Surrogate-model predictions

ML-estimated r²SCAN+rVV10 predicts that the cubic FeNi3(110)/trigonal Sm2O2S(0001) interface (remark: this method failed a lab check: work of separation) has a work of separation of 2.1 J m⁻².